Properties predicted by machine learning for materials that may not exist (not first-principles results).

compound; symmetry; case; theory; formation energy of a close antisite pair [eV]
ordered Sc0.25Al0.75N; Cm, no. 8; aluminum–scandium anti-site defect pair, charge: 0; ML-r²SCAN; -0.8
Nb2AlN; P63/mmc; Al and Nb on each other's sites, charge: 0; ML-r²SCAN; 2.4
Nb2NiO6; P-1, no. 2; nickel–niobium anti-site defect pair, charge: 0; ML-r2SCAN+U; 1.7
CdS; Pbca, no. 61; sulfur–cadmium anti-site defect pair, charge: 0; ML-r²SCAN; 4.7